# Machine-learning estimates for known or invented materials

Calculations on SrVF7 (P21) with ML-r2SCAN+U yield a predicted direct-gap volume deformation potential a_V of 0.57 eV.
With ML-r2SCAN+rVV10, we obtain for Bi2Te3 (C2/m) a predicted direct-gap volume deformation potential a_V of 2.75 eV.
With ML-r2SCAN meta-GGA, we obtain for BaSrBiYO6 (R3m) a predicted direct-gap volume deformation potential a_V of -8.20 eV.
With ML-r2SCAN meta-GGA, we obtain for Sr3Si4P6 (P21/m) a predicted direct-gap volume deformation potential a_V of 2.34 eV.
With ML-r2SCAN meta-GGA, we obtain for RbK₂IrH₆ (Fm3̄m) a predicted direct-gap volume deformation potential a_V of -1.83 eV.
With ML-r2SCAN+rVV10, we obtain for LiIn3Bi2Se4O4 (P1) a predicted direct-gap volume deformation potential a_V of 0.50 eV.
With ML-r2SCAN+rVV10, we obtain for ZnRh₂SiS₆ (Pmm2) a predicted direct-gap volume deformation potential a_V of -0.27 eV.
Calculations on LiScTi₂O₆ (Pmc2₁) with ML-r2SCAN meta-GGA yield a predicted direct-gap volume deformation potential a_V of -0.69 eV.
With ML-r2SCAN+U, we obtain for SnMn₂F₆ (R3̄m) a predicted direct-gap volume deformation potential a_V of 1.19 eV.
With ML-r2SCAN+rVV10, we obtain for Pb₃As₂S₆ (P3̄) a predicted direct-gap volume deformation potential a_V of 1.33 eV.
With ML-r2SCAN+U, we obtain for CuLa₂F₆ (P1̄) a predicted direct-gap volume deformation potential a_V of 0.05 eV.
With ML-r2SCAN+U, we obtain for CoPF₄ (I4₁md) a predicted direct-gap volume deformation potential a_V of 0.50 eV.
With ML-r2SCAN+U, we obtain for MnCO₃ (Ima2) a predicted direct-gap volume deformation potential a_V of 3.97 eV.
With ML-r2SCAN+U, we obtain for Ca₄V₃Co₂As₃O₂₂ (P3) a predicted direct-gap volume deformation potential a_V of 0.17 eV.
Calculations on Rb₁₂Sr₃NbI₂₃ (P4/mnc) with ML-r2SCAN+rVV10 yield a predicted direct-gap volume deformation potential a_V of 0.92 eV.
Calculations on Sr₂Li₂TeSF₂ (P4mm) with ML-r2SCAN meta-GGA yield a predicted direct-gap volume deformation potential a_V of -1.82 eV.
Calculations on K₃IO₅ (Cmcm) with ML-r2SCAN meta-GGA yield a predicted direct-gap volume deformation potential a_V of -1.82 eV.
With ML-r2SCAN meta-GGA, we obtain for Nd(OH)₂F (P2₁/m) (remark: 4f levels left out) a predicted direct-gap volume deformation potential a_V of -2.53 eV.
Calculations on GaScTeO6 (P42nm) with ML-r2SCAN meta-GGA yield a predicted direct-gap volume deformation potential a_V of -9.01 eV.
Calculations on La2AgYS5 (Cmc21) with ML-r2SCAN meta-GGA yield a predicted direct-gap volume deformation potential a_V of 2.25 eV.
Calculations on MgPtTeO₆ (P4₂nm) with ML-r2SCAN meta-GGA yield a predicted direct-gap volume deformation potential a_V of -5.90 eV.
Calculations on BaCu(SeO₄)₂ (R3̄) with ML-r2SCAN+U yield a predicted direct-gap volume deformation potential a_V of 0.72 eV.